Surrogate-model predictions for materials that may not exist (not first-principles results)

ML-r2SCAN run on SrPt6Ge in R-3m finished: mean sound speed = 1.93 km/s
ML-r2SCAN run on Si3Ti13 in Pmm2, no. 25 finished: mean sound speed = 3.73 km/s
ML-r2SCAN run on O3Se2SiY6 in C2/m, no. 12 finished: mean sound speed = 3.62 km/s
ML-r2SCAN+rVV10 run on Te8Ti3V in R-3m, no. 166 finished: mean sound speed = 1.74 km/s
ML-r2SCAN run on CaSc8Si9 in P-62m, no. 189 finished: mean sound speed = 5.12 km/s
ML-r2SCAN run on C3Nb3Sb in Pm, no. 6 finished: mean sound speed = 3.80 km/s
ML-r2SCAN+U run on Be2Co2O7 in C2/c, no. 15 finished: mean sound speed = 4.75 km/s
ML-r2SCAN run on BaIr2O6 in R3, no. 146 finished: mean sound speed = 2.74 km/s
ML-r2SCAN run on AgLa2Rh in P21/m, no. 11 finished: mean sound speed = 1.51 km/s
ML-r2SCAN run on Ti2CrHf3 in Cmmm finished: mean sound speed = 2.43 km/s
ML-r2SCAN+rVV10 run on Ba2Bi2Mg2O in I4/mmm, no. 139 finished: mean sound speed = 2.31 km/s
ML-r2SCAN run on Li9Fe9O16 in P-42m finished: mean sound speed = 4.67 km/s
ML-r2SCAN run on AuTi3Se8 in R-3 finished: mean sound speed = 2.12 km/s
ML-r2SCAN run on InPt4Sn7Y4 in P4/mmm, no. 123 finished: mean sound speed = 2.13 km/s
ML-r2SCAN run on Fe4ZnGa in P4/mcc finished: mean sound speed = 2.91 km/s
ML-r2SCAN run on Ba3PSb2 in P-62m, no. 189 finished: mean sound speed = 2.05 km/s
ML-r2SCAN+rVV10 run on CaH6N2O10Re2Ti in P-1, no. 2 finished: mean sound speed = 2.14 km/s
ML-r2SCAN run on AuMn3N in Pm-3m, no. 221 finished: mean sound speed = 3.43 km/s
ML-r2SCAN run on In4Li4P in I4/m, no. 87 finished: mean sound speed = 2.07 km/s
ML-r2SCAN run on selenium trioxide (SeO3) in P63, no. 173 finished: mean sound speed = 2.60 km/s
ML-r2SCAN run on LaRh8Cu4 in I4/mmm finished: mean sound speed = 2.79 km/s
ML-r2SCAN run on As2Sr in Pnnm, no. 58 finished: mean sound speed = 2.42 km/s
ML-r2SCAN run on FeMgNbRh3Ta2 in P4/mmm, no. 123 finished: mean sound speed = 2.71 km/s
ML-r2SCAN+rVV10 run on BaSr4Te5 in C2/m, no. 12 finished: mean sound speed = 2.38 km/s
ML-r2SCAN run on As3Sc4Se in Cmmm, no. 65 finished: mean sound speed = 3.96 km/s
ML-r2SCAN run on Co2CuTa in I4/mmm, no. 139 finished: mean sound speed = 3.07 km/s
ML-r2SCAN run on Ir2MgRh4Zn in P4/mmm, no. 123 finished: mean sound speed = 3.18 km/s
ML-r2SCAN run on Au3Ni4 in I4/mmm, no. 139 finished: mean sound speed = 2.03 km/s
ML-r2SCAN run on InIr2Mg2NiZr3 in Amm2, no. 38 finished: mean sound speed = 2.56 km/s
ML-r2SCAN run on Sc2SbTe in P63/mmc finished: mean sound speed = 3.05 km/s
ML-r2SCAN run on AuCu2Sr3 in P4/mmm, no. 123 finished: mean sound speed = 1.92 km/s
ML-r2SCAN run on Cu2NbO10PSr2 in Pnma, no. 62 finished: mean sound speed = 3.37 km/s